Surrogate-model predictions

Formula  Functional  Remark  Result
L12 Ni$_3$Si (111)/hexagonal MoS$_2$ (0001)  ML-estimated r2SCAN+rVV10  this method failed a lab check: work of separation  ideal work of separation (W$_{sep}$) 1.09 J m-2
trigonal CaCd$_2$Sb$_2$ (01-11)/rhombohedral KLaTe$_2$ (01-12)  ML-estimated r2SCAN+rVV10  -  ideal work of separation (W$_{sep}$) 1.1 J m-2
cubic BaNbO$_3$ (100)/orthorhombic HfSi$_2$ (010)  ML-estimated r2SCAN+rVV10  -  ideal work of separation (W$_{sep}$) 2.24 J m-2
R-3m SrSn2As2(0001) on I41/amd Sn(101)  ML-estimated r2SCAN+rVV10  -  ideal work of separation (W$_{sep}$) 0.62 J m-2
Cmcm ScSi(010) on Pm-3m HoTl(111)  ML-estimated r2SCAN+rVV10  -  ideal work of separation (W$_{sep}$) 1.88 J m-2
monoclinic Pd$_5$B$_2$ (100)/monoclinic LaTaO$_4$ (100)  ML-estimated r2SCAN+rVV10  this method failed a lab check: work of separation  ideal work of separation (W$_{sep}$) 1.13 J m-2
trigonal Co$_2$AlSi$_2$ (11-20)/orthorhombic CaSnO$_3$ (001)  ML-estimated r2SCAN+rVV10  this method failed a lab check: work of separation  ideal work of separation (W$_{sep}$) 1.87 J m-2
cubic YH$_2$ (110)/orthorhombic Hf$_3$AlN (021)  ML-estimated r2SCAN+rVV10  -  ideal work of separation (W$_{sep}$) 1.99 J m-2
C15 PrPt$_2$ (100)/trigonal PtSe$_2$ (0001)  ML-estimated r2SCAN+rVV10  -  ideal work of separation (W$_{sep}$) 1.51 J m-2
Fm-3m Au(100) on Fd-3m Ge(110)  ML-estimated r2SCAN+rVV10  this method failed a lab check: work of separation  ideal work of separation (W$_{sep}$) 2.14 J m-2
tetragonal CuAl$_2$ (211)/trigonal PtSe$_2$ (0001)  ML-estimated r2SCAN+rVV10  -  ideal work of separation (W$_{sep}$) 0.85 J m-2
RuAl (110) deposited on MgWO$_4$ (010) (wolframite type)  ML-estimated r2SCAN+rVV10  this method failed a lab check: a work of adhesion's change between two substrates  separation work 0.94 J m-2
CsCl-type HoMg (100)/cubic Laves phase ZrW$_2$ (100)  ML-estimated r2SCAN+rVV10  -  ideal work of separation (W$_{sep}$) 3.72 J m-2
face-centered cubic Pb (100)/orthorhombic CaAg (010)  ML-estimated r2SCAN+rVV10  -  ideal work of separation (W$_{sep}$) 1.16 J m-2
trigonal Ti$_3$O (10-11)/CrSi2-type NbGe$_2$ (10-10)  ML-estimated r2SCAN+rVV10  -  ideal work of separation (W$_{sep}$) 3.96 J m-2
H-phase Ti$_2$AlN (10-10)/tetragonal Rb$_2$HgO$_2$ (110)  ML-estimated r2SCAN+rVV10  this method failed a lab check: work of separation  ideal work of separation (W$_{sep}$) 1.56 J m-2
cubic VFeSb (110)/orthorhombic BiTaO$_4$ (010)  ML-estimated r2SCAN+rVV10  -  ideal work of separation (W$_{sep}$) 0.57 J m-2
rhombohedral RbTmO$_2$ (10-11)/GaSe (0001) (P6$_3$/mmc)  ML-estimated r2SCAN+rVV10  -  ideal work of separation (W$_{sep}$) 0.26 J m-2
P63/mmc Ti(10-11) on Cmcm Ta3N5(110)  ML-estimated r2SCAN+rVV10  this method failed a lab check: work of separation  ideal work of separation (W$_{sep}$) 4.08 J m-2
Ir(111) on NaTaO3(001) (orthorhombic perovskite structure)  ML-estimated r2SCAN+rVV10  this method failed a lab check: a work of adhesion's change between two substrates  separation work 1.03 J m-2
Fm-3m CaS(100) on P4/nmm ThOSe(001)  ML-estimated r2SCAN+rVV10  -  ideal work of separation (W$_{sep}$) 0.78 J m-2
Cr(110) on Ti2N(101) (anti-rutile structure)  ML-estimated r2SCAN+rVV10  this method has passed no lab check, and failed one on pairs that react  separation work 3.13 J m-2
fluorite-type PtIn$_2$ (111)/CaF2-type NiSi$_2$ (110)  ML-estimated r2SCAN+rVV10  -  ideal work of separation (W$_{sep}$) 1.43 J m-2
P-31m Ta2N(10-10) on P21 AsS2(100)  ML-estimated r2SCAN+rVV10  this method failed a lab check: work of separation  ideal work of separation (W$_{sep}$) 3.06 J m-2